Crystal; Space group; Case; Functional; IP [eV]
tetragonal Os4Sn4Ge3(102) surface; P-4c2; -; ML-DFT-r2SCAN; 4.68
monoclinic BaCaTiO4(10-1) surface; P2_1/m; -; ML-DFT-r2SCAN; 4.98
trigonal PbSi2O6(0001) surface; P-31m; -; ML-DFT-r2SCAN; 7.07
tetragonal Na2ZnGeSe4(110) surface; I-4; -; ML-DFT-r2SCAN; 5.52
Zn2GaVN4; Pbca; (001) surface; ML-DFT-r2SCAN; 5.57
BeGeN2; P-4m2; (100) surface; ML-DFT-r2SCAN; 6.03
rhombohedral Al3Ge2C2N3(11-20) surface; R3m; -; ML-DFT-r2SCAN; 4.98
orthorhombic Ac3InSe6(110) surface; Cmc2_1; -; ML-r²SCAN+rVV10; 5.06
rhombohedral Ba3MgGe2O8(20-25) surface; R-3m; -; ML-DFT-r2SCAN; 4.57
monoclinic LiBaSrZn2GaN4(12-1) surface; P2_1/m; -; ML-DFT-r2SCAN; 2.98
Na2TlInSe4; I-4; (100) surface; ML-r²SCAN+rVV10; 5.88
As2O5; C2/c; (101) surface; ML-DFT-r2SCAN; 8.36
monoclinic Mn6Sn7O26(001) surface; P2_1; -; ML-DFT-r2SCAN; 7.08
tetragonal MgInBiTe4(100) surface; I-4; -; ML-DFT-r2SCAN; 5.65
cubic OsTeS(100) surface; P2_13; -; ML-DFT-r2SCAN; 4.92
tetragonal Al6Pb2Se3S8(110) surface; I4_1md; -; ML-r²SCAN+rVV10; 5.87
rhombohedral Zn4FeSe5(11-20) surface; R3m; -; ML-r²SCAN+rVV10; 5.36
CsTl5In6Se12; P4/nbm; (100) surface; ML-r²SCAN+rVV10; 5.68
triclinic MnCuO4(001) surface; P-1; -; ML-DFT-r2SCAN; 7.33
rhombohedral NaBi2SbO6(02-21) surface; R3; -; ML-DFT-r2SCAN; 5.49
rhombohedral YBi(AlO3)2(10-17) surface; R-3; -; ML-DFT-r2SCAN; 5.72
monoclinic K3GaSe3(100) surface; P2_1/c; -; ML-DFT-r2SCAN; 4.12
tetragonal CaGeAs2(110) surface; I-42d; -; ML-r²SCAN+rVV10; 4.42
Lu2Te3O12; Pbcn; (010) surface; ML-DFT-r2SCAN; 7.90